Machine-learning estimates, not calculations

Crystal  Space group  Case  Functional  Remark  Result
4H-silicon carbide  -  complex of a phosphorus-for-silicon substitution and nickel in an interstitial position  ML-predicted HSE06  -  binding energy for neutral defects (energy cost of separating the pair) 0.92 eV
β-Ga2O3  C2/m  Si on Ga's site next to interstitial Cr  ML-predicted HSE06  shallow levels aren't counted  (3+/2+) charge transition level below the CBM 1.69 eV
bixbyite In2O3  Ia-3  C on O's site next to Na on In's site  estimated HSE06  -  binding energy for C_O⁶⁺ + Na_In²⁻ ⇌ (C_O–Na_In)⁴⁺ (energy cost of separating the pair) 4.84 eV
zincblende boron arsenide  F-43m, No. 216  tantalum diffusing interstitially, charge state +1  estimated r2SCAN  -  migration barrier 2.63 eV